# Surrogate-model predictions for known or invented materials (not simulated directly)

Crystal, Space group, Case, Method, Result
AcFeTeO6, P-31c, at 300 K, ML-r2SCAN+U, isotopically pure lattice thermal conductivity 6.0 W/mK
S1 Si1 Te1, P2_1/c, temperature: 300, ML-r2SCAN+rVV10, "isotope-pure κ_ph at T = 300 K, averaged over directions (BTE, r2SCAN) 2.07 W/mK"
Al1 C2 Na1 O6, R-3, -, ML-r2SCAN, "isotope-pure κ_ph at T = 300 K, averaged over directions (BTE, r2SCAN) 7.4 W/mK"
MgBe3Te4, P63mc, -, ML-r2SCAN+rVV10, "isotope-pure κ_ph at T = 300 K, averaged over directions (BTE, r2SCAN) 22.5 W/mK"